Every entry in this file is a machine-learned estimate of what the listed functional would return, not a calculated or measured result. Some random noise has been added.

ML-r²SCAN predicts the best-site segregation energy (interface minus semiconductor interior) for substitutional nitrogen placed at the V<sub>4</sub>As<sub>3</sub>-on-Si(111) interface (remark: an idealized interface) to be -1.9 eV.
ML-r²SCAN predicts the segregation energy per atom (most stable interface position minus a position inside the semiconductor) for an interstitial lithium atom sitting between the Ti<sub>2</sub>In<sub>5</sub> film and the SiGe(001) surface (remark: an idealized interface) to be -1.2 eV.
Question: For CaPb<sub>3</sub> on Si(001) with a single iron interstitial at the interface (remark: an idealized interface), what is the interface segregation energy in ML-r²SCAN? Answer: about -1.70 eV.
For an extra chlorine atom between lattice sites at the interface that Si(111) forms with ZrW<sub>2</sub> (remark: an idealized interface), the best-site segregation energy (interface minus semiconductor interior) expected from ML-r²SCAN is -3.4 eV.
System: PtZn on Si(001) with one hafnium atom in an interstitial position at the interface (remark: an idealized interface); functional: ML-r²SCAN; dopant segregation energy: about -2.12 eV.
The ML-r²SCAN result for the segregation energy (energy change on moving the dopant from inside the semiconductor to its most stable interface site) of interstitial oxygen at the interface of Ge(110) with an overlayer of ScNi<sub>2</sub> (relaxed from COD 1522484) (remark: an idealized interface) is -1.7 eV.
Note that the ML-r²SCAN bulk-to-interface transfer energy (dopant energy at the best interface site minus that in the semiconductor) for the Al_Ge substitutional defect at the interface that Ge(111) forms with Ni<sub>3</sub>Ge (remark: an idealized interface) is about -0.79 eV.
[ML-r²SCAN] The segregation energy for an interface between Zn (hcp) and Si(111) containing a single platinum interstitial (remark: an idealized interface) is -2.1 eV.
Using ML-r²SCAN, we find that the solute segregation energy (energy with the dopant at its preferred interface site less that with it in the semiconductor) for a single platinum interstitial at the interface that SiGe(110) forms with Re (remark: an idealized interface) is -2.40 eV.
Result for an interface between Sr and Si(110) containing the Co_i defect (remark: an idealized interface), ML-r²SCAN level, segregation energy: -1.8 eV.
Note that the ML-r²SCAN bulk-to-interface transfer energy (dopant energy at the best interface site minus that in the semiconductor) for molybdenum at an interstitial site where Ni<sub>5</sub>Ga<sub>3</sub> meets Si(001) (remark: an idealized interface) is -2.2 eV.
The predicted dopant segregation energy for nitrogen on a host lattice site located at the Si(001)/ZrRh<sub>3</sub> boundary (remark: an idealized interface), using ML-r²SCAN, is -2.8 eV.
The predicted segregation energy (final minus initial energy as the dopant leaves the semiconductor interior for the best interface site) for the manganese interstitial sitting between the ScIn<sub>3</sub> film and the Si(001) surface (remark: an idealized interface), using ML-r²SCAN, is -1.27 eV.
